Calculated results with some random noise added

approximate r2SCAN predicts that diffusion of the Al_Si-V_Si complex in SiC (space group F4̄3m) (3C, singly negative) (remark: The program warned of excitonic_instability at the lowest form or on the highest hop, so an electronic state may not be the lowest; At the highest saddle the closed shell isn't the lowest electronic state; If the spin changes on the way, to 2 unpaired electrons, the barrier in r2SCAN could be as low as 4.79 eV; If the spin changes on the way, to 2 unpaired electrons, the barrier in HSE06 could be as low as 5.42 eV) has a migration barrier in all three dimensions of 5.41 eV.
approximate r2SCAN gives Gaᵢ migration in ZnSe (triply positive) a migration barrier in all three dimensions of 2.17 eV.
approximate HSE06 gives diffusion of the N_O-V_O complex in TiO₂ (space group P4₂/mnm) (rutile, singly positive) (remark: The test that the top is a first-order saddle didn't settle) a migration barrier in all three dimensions of 1.5 eV.
approximate r2SCAN gives diffusion of the Mg_Mo-V_Mo complex in Mo a migration barrier in all three dimensions of 1.54 eV.
approximate HSE06 gives Br migration by the interstitial mechanism in C (space group Fd-3m) (diamond-cubic, charge +1) a migration barrier in all three dimensions of 5.09 eV.
approximate r2SCAN predicts that Alᵢ migration in Ge (singly positive) has a migration barrier in all three dimensions of 0.93 eV.
approximate HSE06 gives Asᵢ migration in BN (space group F4̄3m) (zinc-blende, net charge +5) (remark: In r2SCAN a form with the displaced host atom further from the guest, or the host further rearranged, lies up to 1.0 eV below the lowest compact form) a migration barrier in all three dimensions of 7.45 eV.
approximate HSE06 gives Ge migration by the interstitial mechanism in Al2O3 (space group R-3c) (corundum, charge 0) an E_mig within the (0 0 1) plane of 1.63 eV.
approximate r2SCAN predicts that As migration by the interstitial mechanism in ZnTe (space group F-43m) (zinc-blende, charge +1) has a migration barrier in all three dimensions of 0.9 eV.